Estimates, from a fitted model

For each compound: ML-estimated workfunction [eV]; ML-estimated polycrystalline bulk modulus [GPa]; ML-estimated thermal conductivity λ [W/mK]; ML-estimated volume per atom [Å³]
La0.84Zn0.16Se6 4.9 24.5 0.66 27.6
Ru0.7Fe0.3 5.0 266 47.0 13.17
Nd0.6La0.4B5.87 2.7 175 75 10.13
WCe3S8 4.1 66 1.36 23.0
MgNa2Si 2.8 30.7 2.46 24.4
PdCdRb2I8 5.0 12.6 0.416 40.5
Sc4C60 4.7 174 76 8.69
Cr3KS5 4.1 68 2.44 18.76
chromium(VI) sulfide 5.1 48.6 5.2 17.48
Sr0.07La0.93B6 2.7 171 90 10.32
Mn3Co4 4.3 141 30.6 12.01
Ni2CsAs2 1.3 38.8 10.8 22.8
CuCON 5.3 16.5 2.16 13.97
DyIn3Sb4 4.4 56 11.8 28.8
Cr1.4Ga0.6O3 5.1 220 7.1 9.90
Te0.95N0.05I 4.8 14.6 0.67 39.0